# Surrogate-model predictions for materials that may not exist (not first-principles results)

ML-DFT-r2SCAN run on Ca4Ag2O (space group I4/mmm) finished: lowest plasma frequency = 2.65 eV
ML-DFT-r2SCAN run on Pd6SiGe2 (space group P-62m) finished: lowest plasma frequency = 4.28 eV
ML-DFT-r2SCAN run on Sr5Au4Zn4 (space group I4/m) finished: lowest plasma frequency = 2.74 eV
ML-DFT-r2SCAN run on Au5Zn3 (space group Pbam) finished: lowest plasma frequency = 6.78 eV
ML-DFT-r2SCAN run on MnRu2Zn2 (space group C2/m) finished: lowest plasma frequency = 2.37 eV
ML-DFT-r2SCAN run on Sr9V2Zn2Ag3C5 (space group Cmcm) finished: lowest plasma frequency = 0.89 eV
ML-DFT-r2SCAN run on Sc17Sn7C4 (space group P4/nmm) finished: lowest plasma frequency = 1.43 eV
ML-DFT-r2SCAN run on Ca2ZrCu2Sn7 (space group R-3m) finished: lowest plasma frequency = 2.33 eV
ML-DFT-r2SCAN run on Ca2La3Zn7Ga3Si4 (space group P-31m) finished: lowest plasma frequency = 1.92 eV
ML-DFT-r2SCAN run on CaLaGe3 (space group Cm) finished: lowest plasma frequency = 1.94 eV
ML-DFT-r2SCAN run on Tb4Ni3Al (space group P4/nmm) finished: lowest plasma frequency = 2.39 eV
ML-DFT-r2SCAN run on SrPtAu11 (space group C2/m) finished: lowest plasma frequency = 4.34 eV
ML-DFT-r2SCAN run on CoNi3Se6 (space group R3) finished: lowest plasma frequency = 2.27 eV
ML-DFT-r2SCAN run on LaRh3Ag (space group C2/c) finished: lowest plasma frequency = 2.46 eV
ML-DFT-r2SCAN run on YCoNiSi2 (space group I-4m2) finished: lowest plasma frequency = 4.35 eV
ML-DFT-r2SCAN run on Ti6Co5Pt (space group Immm) finished: lowest plasma frequency = 3.08 eV
ML-DFT-r2SCAN run on ScMg (space group I41/amd) finished: lowest plasma frequency = 2.99 eV
ML-DFT-r2SCAN run on La2Ni9Ga (space group Cmmm) finished: lowest plasma frequency = 2.68 eV
ML-DFT-r2SCAN run on Mg3Zr8Ti4ZnCu8 (space group P4mm) finished: lowest plasma frequency = 1.66 eV
ML-DFT-r2SCAN run on Ta3SiS6 (space group P6322) finished: lowest plasma frequency = 1.53 eV
ML-DFT-r2SCAN run on ZrMnAl4Ni (space group Pmmm) finished: lowest plasma frequency = 1.99 eV
ML-DFT-r2SCAN run on Ca8Ru2In (space group C2/m) finished: lowest plasma frequency = 1.80 eV
ML-DFT-r2SCAN run on V4InN (space group Cmcm) finished: lowest plasma frequency = 1.45 eV
ML-DFT-r2SCAN run on Ta3WRh4 (space group Cmmm) finished: lowest plasma frequency = 5.92 eV
ML-DFT-r2SCAN run on FeIr2Hg (space group P4/mmm) finished: lowest plasma frequency = 3.55 eV
ML-DFT-r2SCAN run on Sc3Co2Ag2Te3 (space group P-31m) finished: lowest plasma frequency = 1.02 eV
ML-DFT-r2SCAN run on Sc4CoAl2Zn (space group R-3m) finished: lowest plasma frequency = 2.57 eV
ML-DFT-r2SCAN run on SrCuZn6 (space group P4/mmm) finished: lowest plasma frequency = 5.46 eV
ML-DFT-r2SCAN run on Ba5Pt2Au (space group Cmcm) finished: lowest plasma frequency = 1.58 eV
ML-DFT-r2SCAN run on Y2Fe3Si6 (space group P-3m1) finished: lowest plasma frequency = 1.64 eV
ML-DFT-r2SCAN run on ZrMgPtSi2 (space group P-4m2) finished: lowest plasma frequency = 2.53 eV
ML-DFT-r2SCAN run on ZrAgAu6 (space group C2/m) finished: lowest plasma frequency = 3.98 eV